YSr4Ca (P4/mmm) was studied in ML-DFT-r2SCAN, where its incompressibility equals 15.3 GPa.
Ti9Al6Si10 (C222) was studied in ML-DFT-PBEsol, where its incompressibility equals 138 GPa.
ZrV3O9 (Cc) was studied in ML-r2SCAN+U, where its incompressibility equals 36.1 GPa.
Within ML-DFT-r2SCAN, CuRu2O6 (P321) is found to have an incompressibility of 227 GPa.